ML estimates for real and hypothetical materials:

ML-r²SCAN+U+rVV10 run on FeCrO2I2 (Ccce, No. 68) finished: energy offset of the next same-spin conduction band = 0.03 eV
ML-r2SCAN run on Sm2Hf2O7 pyrochlore finished: vibrational contribution to the free energy at 298 K = 24 meV atom⁻¹
ML-r2SCAN run on Sc3Fe9PW9C7 (P-1, No. 2) finished: R(633 nm) = 54.5 %
ML-r2SCAN run on RbAl6Si2F27 (R32, No. 155), temperature: 300 K finished: frequency ω at which the normalized cumulative κL reaches 50% = 91 cm^-1